ML-r2SCAN predicts that the (111) face of BiLi2O6Sb in #34 has an ionization potential (IP) of 6.59 eV.